Output of a DFT surrogate for materials that may not exist (not simulated directly):

According to ML-BEEF-vdW, on RPBE's structures, the PtMoSc₂N₂ (101) surface (space group I-4) has an adsorption energy ΔE_Cl calculated with the BEEF-vdW functional of -2.48 eV.
According to ML-DFT-r2SCAN, the PbAm₂O (001) surface (space group P4/nmm) has a *H₂O adsorption energy ΔE from r2SCAN of -0.60 eV.
At the ML model of the study of adsorption in HSE06 (starting from r2SCAN+rVV10's structures) level, the CuYSeS (10-11) surface (space group P6₃/mmc) shows a CO adsorption energy (HSE06) of -0.64 eV.
At the ML-RPBE level, the AuPd₃Ni₂ (100) surface (space group P4/mmm) shows a hydrogen adsorption energy calculated with the RPBE functional of -0.29 eV.
According to ML-DFT-r2SCAN, the (100) surface of Nb4BPt2 (space group I4/mmm) has a r²SCAN adsorption energy of O of -2.77 eV.
According to ML-BEEF-vdW, on RPBE's structures, the Pt₂MoTi (110) surface (space group P4/mmm) has an adsorption energy ΔE_O calculated with the BEEF-vdW functional of -1.65 eV.
At the ML-BEEF-vdW, on RPBE's structures level, the (110) surface of InCd4 (space group Im-3m) shows a BEEF-vdW-computed energy of adsorption for CO of -0.03 eV.
At the ML-RPBE level, the InNb₄Na (101) surface (space group P4/nmm) shows a hydrogen adsorption energy calculated with the RPBE functional of -0.71 eV.
At the ML model of the study of adsorption in HSE06+D4 (starting from r2SCAN's structures) level, the layered perovskite TiLaNaO₄ (001) surface shows an energy of adsorption of OH from the D4-corrected HSE06 hybrid functional of 2.10 eV.
At the ML-RPBE level, the (0001) surface of MoTe5O18 (space group P-3) shows a ΔE_OH* (RPBE) of 1.44 eV.
At the ML-RPBE level, the (110) surface of Ta2HfRe (space group Fm-3m) shows an oxygen adsorption energy calculated with the RPBE functional of -2.48 eV.
According to ML-RPBE, the GaScIn (210) surface (space group Pnma) has a ΔE_CH₃* (RPBE) of 0.61 eV.